Machine-learning estimates, not calculations

{"formula": "polar orthorhombic HfO2", "case": "C_Hf-Re_Hf pair", "xc": "ML-HSE06", "binding energy (positive if they attract) (C_Hf(-4) + Re_Hf(-4) → C_Hf–Re_Hf(-8)) [eV]": -0.72}
{"formula": "3C-SiC", "case": "Bi_i carrying total charge +1", "xc": "ML-estimated r2SCAN", "long-range migration barrier [eV]": 2.3}
{"formula": "monoclinic ZrO2", "case": "Sc at a site normally held by Zr with O at a site normally held by Zr as its nearest neighbour", "xc": "ML-HSE06", "binding energy (positive if they attract) (between neutral defects) [eV]": 1.38}